- amorphous Si85Ti15 oxide: ML-hybrid DFT (HSE06) (remark: a learned potential made the glass) estimated electronic gap counting tail states 5.29 eV
- a-Se52As42Sb6: ML-r2SCAN+D3 (remark: a learned potential made the glass) estimated bandgap without tail states 1.60 eV
- a-Mg0.46Si0.27Y0.22Ti0.05O0.85N0.38: ML-hybrid DFT (HSE06) (remark: a learned potential made the glass) estimated electronic gap counting tail states 3.76 eV
- a-MgO–SiO2–Al2O3 (48.3 mol% MgO, 36.8 mol% SiO2, 14.9 mol% Al2O3): ML-hybrid DFT (HSE06) (remark: a learned potential made the glass) estimated electronic gap counting tail states 5.24 eV
- a-Te71Sb16As13: ML-r2SCAN+D3 (remark: a learned potential made the glass) estimated bandgap without tail states 0.88 eV
- amorphous P44Si17Se29Te10: ML-hybrid DFT (HSE06) (remark: a learned potential made the glass) estimated bandgap without tail states 2.07 eV
- amorphous Si89Ti11 oxide: ML-DFT (r2SCAN) (remark: a learned potential made the glass) estimated electronic gap counting tail states 4.07 eV
- a-GeO2–MgO–TiO2 (72 mol% GeO2, 19 mol% MgO, 9 mol% TiO2): ML-hybrid DFT (HSE06) (remark: a learned potential made the glass) estimated electronic gap counting tail states 4.50 eV
- a-TiO2–SiO2–Y2O3 (48.9 mol% TiO2, 42.4 mol% SiO2, 8.7 mol% Y2O3): ML-DFT (r2SCAN) (remark: a learned potential made the glass) estimated electronic gap counting tail states 3.15 eV
- amorphous As54Y36Sc10 oxynitride with 22% N: ML-hybrid DFT (HSE06) (remark: a learned potential made the glass) estimated electronic gap counting tail states 3.86 eV
- a-Ta0.38Si0.29Y0.22Sr0.11O1.18N0.53: ML-hybrid DFT (HSE06) (remark: a learned potential made the glass) estimated electronic gap counting tail states 3.73 eV
- amorphous Ge9As15Se42Te34: ML-hybrid DFT (HSE06) (remark: a learned potential made the glass) estimated bandgap without tail states 1.73 eV
- a-MgO–SiO2–SrO (48 mol% MgO, 42 mol% SiO2, 10 mol% SrO): ML-hybrid DFT (HSE06) (remark: a learned potential made the glass) estimated electronic gap counting tail states 5.33 eV
- amorphous As19Ge8Ga73: ML-r2SCAN+D3 (remark: a learned potential made the glass) estimated bandgap without tail states 1.64 eV
- a-Si0.92Y0.08O1.6N0.24: ML-hybrid DFT (HSE06) (remark: a learned potential made the glass) estimated electronic gap counting tail states 4.98 eV
- a-SiO2–SrO–Y2O3 (68.8 mol% SiO2, 23.7 mol% SrO, 7.5 mol% Y2O3): ML-hybrid DFT (HSE06) (remark: a learned potential made the glass) estimated electronic gap counting tail states 5.60 eV
- a-Si0.65Ti0.23Ta0.12O1.55N0.34: ML-DFT (r2SCAN) (remark: a learned potential made the glass) estimated electronic gap counting tail states 2.29 eV
- a-Si0.49Sc0.35Ta0.16O1.39N0.35: ML-hybrid DFT (HSE06) (remark: a learned potential made the glass) estimated electronic gap counting tail states 4.18 eV
- a-SiO2-TiO2 (molar ratio 74:26): ML-DFT (r2SCAN) (remark: a learned potential made the glass) estimated electronic gap counting tail states 3.62 eV
- a-SiO2-La2O3-TiO2 (molar ratio 91:5.8:3.2): ML-DFT (r2SCAN) (remark: a learned potential made the glass) estimated electronic gap counting tail states 4.08 eV
- a-Ga30Mg20Se50: ML-r2SCAN+D3 (remark: a learned potential made the glass) estimated bandgap without tail states 2.29 eV
- amorphous As71S25Se4: ML-hybrid DFT (HSE06) (remark: a learned potential made the glass) estimated bandgap without tail states 1.96 eV
- a-Te37Ge36S16As11: ML-hybrid DFT (HSE06) (remark: a learned potential made the glass) estimated bandgap without tail states 1.46 eV
- a-Al2O3–SiO2–Y2O3 (37.1 mol% Al2O3, 57.1 mol% SiO2, 5.7 mol% Y2O3): ML-hybrid DFT (HSE06) (remark: a learned potential made the glass) estimated electronic gap counting tail states 5.62 eV
- a-Si0.52Y0.32Sc0.16O1.56N0.14: ML-DFT (r2SCAN) (remark: a learned potential made the glass) estimated electronic gap counting tail states 3.96 eV
- a-Te43Ga40Se14Ge3: ML-r2SCAN+D3 (remark: a learned potential made the glass) estimated bandgap without tail states 1.45 eV
- a-Si0.84Sc0.16O1.67N0.17: ML-DFT (r2SCAN) (remark: a learned potential made the glass) estimated electronic gap counting tail states 3.77 eV
- Ga86Sb14 metallic glass: ML-r2SCAN+D3 (remark: a learned potential made the glass) estimated bandgap without tail states 1.55 eV
- a-Te50As36Se9Al5: ML-r2SCAN+D3 (remark: a learned potential made the glass) estimated bandgap without tail states 1.09 eV
- a-SiO2–Al2O3–Y2O3 (58.2 mol% SiO2, 29.1 mol% Al2O3, 12.8 mol% Y2O3): ML-hybrid DFT (HSE06) (remark: a learned potential made the glass) estimated electronic gap counting tail states 5.65 eV
- a-Ga2O3-La2O3 (molar ratio 84:16): ML-DFT (r2SCAN) (remark: a learned potential made the glass) estimated electronic gap counting tail states 3.39 eV
- a-Si0.95Al0.05O1.27N0.47: ML-hybrid DFT (HSE06) (remark: a learned potential made the glass) estimated electronic gap counting tail states 4.85 eV